Formula & Functional & Remark & Interfacial work of separation [J m⁻²] \\
\hline
Rh(001)/Si-terminated V3Si(111) (A15 structure) & ML-r2SCAN+rVV10 & this method failed a lab check & 5.34 \\
Y(0001)/Al2SiO5(001) (andalusite structure) & ML-r2SCAN+rVV10 & this method failed a lab check & 1.96 \\
Ir(001)/Hf-terminated SrHfO3(101) (orthorhombic perovskite structure) & ML-r2SCAN+rVV10 & this method failed a lab check & 2.00 \\
K(110)/LiYF4(112) (scheelite structure) & ML-r2SCAN+rVV10 & this method failed a lab check & 0.25 \\
Li(110)/C-terminated W2C(110) (ζ-Fe2N structure) & ML-r2SCAN+rVV10 & this method failed a lab check & 2.50 \\
Tl(0001)/PtSi(210) (MnP structure) & ML-r2SCAN+rVV10 & this method failed a lab check & 1.43 \\
V(110)/LiYF4(101) (scheelite structure) & ML-r2SCAN+rVV10 & this method failed a lab check & 0.77 \\
Ti(0001)/Nb2C(01−11) (anti-CdI2 structure) & ML-r2SCAN+rVV10 & this method failed a lab check & 4.54 \\
TiAl(101)/LiTaO3(10−10) (lithium niobate structure) & ML-r2SCAN+rVV10 & this method failed a lab check & 1.76 \\
CoAl(110) on BaF2(111) (fluorite structure) & ML-r2SCAN+rVV10 & this method failed a lab check & 0.53 \\
Ir(111)/MgF2(110) (rutile structure) & ML-r2SCAN+rVV10 & this method failed a lab check & 0.57 \\
Pd(001)/B-terminated Ta2B(001) (CuAl2 structure) & ML-r2SCAN+rVV10 & this method failed a lab check & 4.90 \\
Ba(110)/TiSi2(001) (C49 structure) & ML-r2SCAN+rVV10 & this method failed a lab check & 1.69 \\
Rh(001)/Ga2O3(0001) (corundum structure) & ML-r2SCAN+rVV10 & this method failed a lab check & 1.68 \\
Mg(0001)/MgTiO3(0001) (ilmenite structure) & ML-r2SCAN+rVV10 & this method failed a lab check & 1.10 \\
Cu3Au(111)/YF3(111) (β-YF3 structure) & ML-r2SCAN+rVV10 & this method failed a lab check & 0.53 \\
W(110)/BP(110) (zinc blende structure) & ML-r2SCAN+rVV10 & this method failed a lab check & 3.72 \\
Cu(111) on SrMoO3(110) (cubic perovskite structure) & ML-r2SCAN+rVV10 & this method failed a lab check & 1.50 \\
Pt(001)/Ta-terminated TaN(0001) (tungsten carbide structure) & ML-r2SCAN+rVV10 & this method failed a lab check & 6.49 \\
Sn(100) on Sr2TiO4(001) (K2NiF4 structure) & ML-r2SCAN+rVV10 & this method failed a lab check & 0.73 \\
TiN(001)/SrMoO4(112) (scheelite structure) & ML-r2SCAN+rVV10 & this method failed a lab check & 0.90 \\
Sc(0001) on NaCl(110) (rock salt structure) & ML-r2SCAN+rVV10 & this method failed a lab check & 0.74 \\
Au(001)/La2O3(0001) (A-type sesquioxide structure) & ML-r2SCAN+rVV10 & this method failed a lab check & 0.84 \\
TiN(001)/S-terminated Ti2SC(0001) (211 MAX structure) & ML-r2SCAN+rVV10 & this method failed a lab check & 1.58 \\